Machine-learning estimates, not calculations

Q: What does estimated HSE06 give for interstitial F neighboring Nb incorporated on the Ga sublattice in α-GaN (remark: shallow levels aren't counted)?
A: The transition level above valence band (+1/0) is 2.47 eV.

Task: estimate the ML-predicted HSE06 result for Al on C's site next to O on C's site in 4H-SiC [P63mc].
Answer: binding energy (positive if they attract) (Al_C(-1) + O_C(0) → Al_C–O_C(-1)) 1.12 eV

Task: estimate the ML-HSE06 result for interstitial O neighboring Hf incorporated on the Ca sublattice in cubic CaF<sub>2</sub> [No. 225] (remark: shallow levels aren't counted).
Answer: transition level above valence band (-1/-2) 8.92 eV

Task: estimate the estimated HSE06 result for interstitial Be neighboring N incorporated on the Si sublattice in zincblende SiGe (an ordered alloy) (remark: shallow levels aren't counted).
Answer: transition level above valence band (0/-1) 0.79 eV

Q: What does surrogate HSE06 give for As on O's site next to interstitial Be in alpha-quartz SiO2 [P3221] (remark: shallow levels aren't counted)?
A: The transition level above valence band (+3/+2) is 0.63 eV.

Task: estimate the surrogate HSE06 result for the O vacancy neighboring Mn incorporated on the Hf sublattice in baddeleyite-type HfO<sub>2</sub>.
Answer: binding energy (positive if they attract) (Mn_Hf(-2) + v_O(0) → Mn_Hf–v_O(-2)) 0.72 eV

Q: What does estimated HSE06 give for interstitial Mn neighboring Ta incorporated on the Hf sublattice in monoclinic ZrHfO<sub>4</sub> [No. 7] (an ordered alloy)?
A: The binding energy (positive if they attract) (Ta_Hf(-1) + Mn_i(-1) → Ta_Hf–Mn_i(-2)) is 0.74 eV.

Q: What does surrogate HSE06 give for Ta incorporated on the La sublattice neighboring Mg incorporated on the La sublattice in A-La<sub>2</sub>O<sub>3</sub> (remark: shallow levels aren't counted)?
A: The transition level above valence band (-1/-3) is 5.11 eV.

Task: estimate the ML-estimated HSE06 result for Ge incorporated on the Al sublattice neighboring As incorporated on the Al sublattice in wurtzite AlN [No. 186].
Answer: binding energy (positive if they attract) (As_Al(-2) + Ge_Al(-1) → As_Al–Ge_Al(-3)) 0.3 eV

Q: What does ML-predicted HSE06 give for a substitutional In atom neighboring a substitutional Al atom in diamond-cubic Ge [No. 227] (remark: shallow levels aren't counted)?
A: The transition level above valence band (-1/-2) is 0.37 eV.

Task: estimate the ML-HSE06 result for Ta incorporated on the Zn sublattice neighboring P incorporated on the Zn sublattice in wurtzite ZnO.
Answer: binding energy (positive if they attract) (P_Zn(+1) + Ta_Zn(+2) → P_Zn–Ta_Zn(+3)) -0.54 eV

Task: estimate the surrogate HSE06 result for migration of the Mn interstitial in rutile TiO<sub>2</sub> (3+ charge state).
Answer: migration barrier 1.19 eV